Compound & Symmetry & System & Method & Ionisation energy [eV] \\
\hline
Nb3RbO8 & Cmcm, #63 & (010) surface plane, from the bulk band edges & ML-r2SCAN meta-GGA & 5.58 \\
MgRaO2 & I-42d & (101) surface, from the bulk band edges & ML-HSE06 hybrid DFT & 4.44 \\
ZnSrOTe & P3m1, #156 & (10-10) surface plane, from the bulk band edges & ML-HSE06 hybrid DFT & 5.05 \\
beryllium selenide & F-43m, #216 & (111) surface plane, from the bulk band edges & ML-r2SCAN meta-GGA & 6.06 \\
Ag2GeS3 & P2_1/c, #14 & (100) surface plane, from the bulk band edges & ML-r2SCAN meta-GGA & 5.71 \\
NpSc2Na3Se6 & C2/m, #12 & (100) surface plane, from the bulk band edges & ML-HSE06 hybrid DFT & 4.39 \\
Ta4AlSc3O16 & P-1, #2 & (011) surface plane, from the bulk band edges & ML-HSE06 hybrid DFT & 8.42 \\
BiKP2S7 & P2_1/c, #14 & (010) surface plane, from the bulk band edges & ML-HSE06 hybrid DFT & 6.42 \\
Al2InN3 & Cmc2_1, #36 & (043) surface plane, from the bulk band edges & ML-r2SCAN meta-GGA & 5.92 \\
K2HgS2O8 & R-3m, #166 & (10-11) surface plane, from the bulk band edges & ML-HSE06 hybrid DFT & 7.07 \\
Al2Sr3As4 & Pnma, #62 & (011) surface plane, from the bulk band edges & ML-HSE06 hybrid DFT & 3.67 \\
Zn5Mg7O12 & P4/mmm, #123 & (203) surface plane, from the bulk band edges & ML-r2SCAN meta-GGA & 4.66 \\
PtMgF6 & R-3, #148 & (11-23) surface plane, from the bulk band edges & ML-r²SCAN+U & 9.45 \\
Sc2K9P3Se5O17 & P2_1, #4 & (20-1) surface plane, from the bulk band edges & ML-r2SCAN meta-GGA & 4.73 \\
In2Na4Te3 & R-3m, #166 & (01-12) surface plane, from the bulk band edges & ML-r²SCAN+rVV10 & 3.54 \\
Ca3Se2SO12 & Cc, #9 & (150) surface plane, from the bulk band edges & ML-r2SCAN meta-GGA & 7.51 \\